Rough figures, taken from calculations and perturbed at random

Calculations on a complex of B replacing Ge and B replacing Si in zinc-blende Si$_{0.5}$Ge$_{0.5}$ (ordered mixed crystal) with approximate HSE06 (remark: at or just beyond a band edge in HSE06) yield a transition level ε(0/2-) measured from the VBM of -0.15 eV.

With approximate HSE06, we obtain for W diffusing interstitially in polar orthorhombic HfO$_2$ (6+ charge state) a ΔE$_m$ ([0 0 1] direction) of 2.67 eV.

With approximate HSE06, we obtain for a complex of Mg replacing Al and an O-site vacancy in sapphire (Al$_2$O$_3$) a transition level ε(+/0) measured from the VBM of 3.73 eV.

With approximate HSE06, we obtain for a complex of Al replacing La and a La-site vacancy in hexagonal La$_2$O$_3$ (remark: the host may rearrange around Al_La–v_La(-1); Al_La–v_La can rearrange into a lower defect; the host may rearrange around v_La(-1)) a binding energy of the complex (positive if bound) for Al$_{\mathrm{La}}$[0] + V$_{\mathrm{La}}$[-] -> (Al$_{\mathrm{La}}$-V$_{\mathrm{La}}$)[-] of 0.41 eV.

With approximate HSE06, we obtain for a complex of Cu replacing Ga and Si replacing As in cubic GaAs (remark: Cu_Ga–Si_As can rearrange into a lower defect) a binding energy of the complex (positive if bound) for Fermi level at the conduction band minimum of -0.7 eV.

Calculations on a complex of La replacing Hf and Ta replacing Hf in ordered Hf$_{0.5}$Zr$_{0.5}$O$_2$ (Pc) (ordered mixed crystal) with approximate HSE06 (remark: some electrons of La_Hf–Ta_Hf(-3) may be the host's own; some electrons of La_Hf–Ta_Hf(-4) may be the host's own) yield a transition level ε(3-/4-) measured down from the CBM of 0.12 eV.

With approximate HSE06, we obtain for In diffusing interstitially in bulk 2H-MoS$_2$ (1+ charge state) (remark: r2SCAN's barrier changed by -0.25 eV from the smaller supercell to the larger, so it may not be converged in the cell's size) a migration barrier within the (0 0 1) plane of 1.06 eV.

Calculations on a complex of O replacing N and O replacing N in beta-Si$_3$N$_4$ with approximate HSE06 (remark: the host may rearrange around O_N(-1)) yield a binding energy of the complex (positive if bound) for O$_{\mathrm{N}}$[-] + O$_{\mathrm{N}}$[+] -> (O$_{\mathrm{N}}$-O$_{\mathrm{N}}$)[0] of 1.29 eV.

Calculations on a complex of Mn replacing Ga and a N-site vacancy in wurtzite GaN with approximate HSE06 yield a binding energy of the complex (positive if bound) for Mn$_{\mathrm{Ga}}$[-] + V$_{\mathrm{N}}$[0] -> (Mn$_{\mathrm{Ga}}$-V$_{\mathrm{N}}$)[-] of 1.38 eV.

With approximate r²SCAN, we obtain for the Ru–vacancy pair moving on the Pt sublattice in fcc Pt (remark: The final single points moved r2SCAN's barrier by -0.27 eV, so it depends on the k-points, or on which electronic state a run finds) a migration barrier in all three dimensions of 1.64 eV.

Calculations on Zr on Si's site next to interstitial H in alpha-quartz SiO2 (P3221) with approximate HSE06 yield a binding energy of the complex (positive if bound) for Zr$_{\mathrm{Si}}$[0] + H$_{\mathrm{i}}$[+] -> (Zr$_{\mathrm{Si}}$-H$_{\mathrm{i}}$)[+] of -0.02 eV.

With approximate HSE06, we obtain for a vacancy of C next to a vacancy of C in 4H-SiC (P63mc) a transition level ε(4+/3+) measured from the VBM of 0.48 eV.